Calculated results with some random noise added

alpha-quartz SiO2, C–B defect pair (C_{O}–B_{Si}) | approximate HSE06 | E_bind ((B_{Si}-C_{O})^{0} formed from B_{Si}^{0} + C_{O}^{0}, positive means attraction): 3.74 eV
beta-SiC, vacancy–C defect pair (V_{Si}–C_{Si}) | approximate HSE06 (remark: C_Si–v_Si can rearrange into a lower defect; v_Si can rearrange into a lower defect) | E_bind ((C_{Si}-V_{Si})^{0} formed from C_{Si}^{0} + V_{Si}^{0}, positive means attraction): 0.45 eV
monoclinic HfO2 (P21/c), W on Hf's site next to interstitial O | approximate HSE06 | E_bind ((W_{Hf}-O_{i})^{0} formed from W_{Hf}^{2+} + O_{i}^{2-}, positive means attraction): 1.12 eV
GaSb, antimony–gallium divacancy (V_{Sb}–V_{Ga}) | approximate HSE06 | transition level (0/2-) below Ec: 0.12 eV
GaN, Li–In defect pair (Li_{Ga}–In_{Ga}) | approximate HSE06 | donor level (+/0) above Ev: -0.16 eV
ZrHfO4 (Pc), Ti–N defect pair (Ti_{Hf}–N_{O}), alloy in an ordered configuration | approximate HSE06 | triple acceptor level (2-/3-) below Ec: 0.18 eV
BN (F-43m), H–Mg defect pair (H_{i}–Mg_{B}) | approximate HSE06 | E_bind ((Mg_{B}-H_{i})^{2-} formed from Mg_{B}^{-} + H_{i}^{-}, positive means attraction): -0.19 eV
C (Fd-3m), Al_{i} diffusion, diamond-cubic, 3+ charge state | approximate r²SCAN | 3D migration barrier: 2.03 eV